Surrogate-model predictions for real and hypothetical materials.

We ran ML-r2SCAN+rVV10 on a (1-10) slab of In2CBrCl (P1, triclinic) and found that its ionization potential is 5.76 eV. We ran ML-r2SCAN+U on a (114) slab of silver magnesium vanadium oxide (AgMgVO4) (P-4m2, tetragonal) and found that its ionization potential is 6.44 eV. We ran ML-r2SCAN+rVV10 on a (001) slab of SOF2 (thionyl difluoride) (P2_1/c, monoclinic) and found that its ionization potential is 8.42 eV. When a (112) slab of beryllium tin arsenide (BeSnAs2) (I-42d, tetragonal) is calculated with ML-DFT (r2SCAN), the ionization potential is 5.23 eV. We ran ML-DFT (r2SCAN) on the (102) surface of HgGa2SiAs4 (I-42m) and found that its ionization potential is 5.21 eV. We ran ML-DFT (r2SCAN) on the (10-17) surface of Cu3AuS2 (R-3m) and found that its ionization potential is 5.55 eV. When a (31-1) slab of In2SbSe2 (C2/m, monoclinic) is calculated with ML-r2SCAN+rVV10, the ionization potential is 5.18 eV. We ran ML-DFT (r2SCAN) on a (0001) slab of Sr3GeO (P6_3/mmc, hexagonal) and found that its ionization potential is 2.74 eV. We ran ML-r2SCAN+U on a (130) slab of iron aluminum oxide (FeAl4O7) (Cmcm, orthorhombic) and found that its ionization potential is 4.63 eV. We ran ML-DFT (r2SCAN) on a (102) slab of calcium mercury zinc telluride (CaHgZn2Te4) (I-42m, tetragonal) and found that its ionization potential is 5.49 eV. We ran ML-DFT (r2SCAN) on a (100) slab of potassium cobalt scandium sulfide (K2CoScS4) (I-4, tetragonal) and found that its ionization potential is 5.13 eV. When the (10-12) surface of LiCdPbBr5 (P3221) is calculated with ML-DFT (r2SCAN), the ionization potential is 6.98 eV. When a (100) slab of strontium fluoride (Sr3F8) (P2_1/c, monoclinic) is calculated with ML-r2SCAN+D4, the ionization potential is 8.23 eV. We ran ML-r2SCAN+U on a (110) slab of NiAs2O6 (Pbcn, orthorhombic) and found that its ionization potential is 7.81 eV. We ran ML-DFT (r2SCAN) on a (0001) slab of Li11N4H (P6_3mc, hexagonal) and found that its ionization potential is 2.47 eV. We ran ML-DFT (r2SCAN) on a (201) slab of barium titanium arsenide (Ba5Ti2As6) (P4_2/m, tetragonal) and found that its ionization potential is 3.16 eV. When a (010) slab of potassium mercury telluride (K2HgTe2) (Ibam, orthorhombic) is calculated with ML-r2SCAN+rVV10, the ionization potential is 4.15 eV. When a (010) slab of nickel indium oxide (NiIn2O5) (P2_1/c, monoclinic) is calculated with ML-r2SCAN+U, the ionization potential is 6.50 eV. When a (112) slab of ordered Mg0.5Zn0.5Se (P-4m2, tetragonal) is calculated with ML-r2SCAN+rVV10, the ionization potential is 6.25 eV. We ran ML-DFT (r2SCAN) on a (001) slab of BeSeO4·4H2O (Cmce, orthorhombic) and found that its ionization potential is 7.55 eV. When a (10-3) slab of cesium tungsten sulfide (Cs4WS5) (P2_1/m, monoclinic) is calculated with ML-DFT (r2SCAN), the ionization potential is 3.55 eV. We ran ML-r2SCAN+rVV10 on a (10-14) slab of strontium plutonium oxide (Sr3PuO6) (R-3, rhombohedral) and found that its ionization potential is 3.74 eV. When a (100) slab of ordered GaSb0.5As0.5 (P4_12_12, tetragonal) is calculated with ML-r2SCAN+rVV10, the ionization potential is 4.95 eV. When a (001) slab of Sr4P2O9 (P2_1/m, monoclinic) is calculated with ML-r2SCAN+U, the ionization potential is 4.55 eV. We ran ML-DFT (r2SCAN) on a (010) slab of potassium molybdenum fluoride (KMo3F12) (P2_1/c, monoclinic) and found that its ionization potential is 5.60 eV. We ran ML-DFT (r2SCAN) on a (001) slab of scheelite-type calcium selenate and found that its ionization potential is 8.09 eV. We ran ML-r2SCAN+U on a (113) slab of Ba2MgWO6 (barium magnesium tungstate) (Ama2, orthorhombic) and found that its ionization potential is 5.37 eV. We ran ML-r2SCAN+rVV10 on the (001) surface of LiZnGa3As4 (P-42m) and found that its ionization potential is 4.01 eV. When a (01-12) slab of barium lutetium bismuth oxide (Ba3Lu2Bi2O11) (R-3m, rhombohedral) is calculated with ML-DFT (r2SCAN), the ionization potential is 4.74 eV. We ran ML-r2SCAN+U+rVV10 on a (301) slab of Cd5Sr5Se8O2 (I2_13, cubic) and found that its ionization potential is 5.09 eV. When a (010) slab of cesium tin arsenide (CsSnAs) (Cmc2_1, orthorhombic) is calculated with ML-DFT (r2SCAN), the ionization potential is 1.79 eV. When the (0001) surface of BaSr2(PO4)2 (R-3m) is calculated with ML-DFT (r2SCAN), the ionization potential is 4.55 eV.